{"formula": "SeGe", "sg": "P63/mmc", "xc": "ML-DFT-r2SCAN", "transverse sound speed [km/s]": 2.07}
{"formula": "La3ZnAl2", "sg": "P4/mmm", "xc": "ML-DFT-r2SCAN", "universal anisotropy index": 1.57}
{"formula": "Ba6LaY3U2As12", "sg": "Fddd", "case": "for T = 300 K", "xc": "ML-r2SCAN+rVV10", "lattice thermal conductivity [W/(m K)]": 3.30}
{"formula": "SbAlO3(10-14) surface", "sg": "R-3", "xc": "ML-DFT-r2SCAN", "tensile surface stress averaged over directions [N/m]": 0.55}